Sr₄Eu₁₀Mg₆In₁₀N₅ in I4₁/amd
functional: ML-r2SCAN
modulus of rigidity (G): 35.6 GPa